Estimates for ideal, clean interfaces

| Crystal | Functional | Work of separation per unit area [J m⁻²] |
|---|---|---|
| tetragonal CaCrO4(101) with a rhombohedral RbYS2(10-14) overlayer | ML-r2SCAN+rVV10 | 0.53 |